Estimated by a model fitted to DFT

| formula | functional | remark | work of separation [J/m²] |
|---|---|---|---|
| P6/mmm MgB2 (10-10)/P21212 As2SO6 (001) stack | estimated r2SCAN+rVV10 | this method failed a lab check: work of separation | 1.06 |
| P63/mmc Pm(0001) on P63/mmc Be(0001) | estimated r2SCAN+rVV10 | - | 2.74 |
| P63/mmc Ta2GaC (0001)/Fd-3m ZrMo2 (110) stack | estimated r2SCAN+rVV10 | - | 4.65 |
| AgMg(110) on MoO3(100) (molybdite structure) | estimated r2SCAN+rVV10 | this method failed a lab check: a work of adhesion's change between two substrates | 2.13 |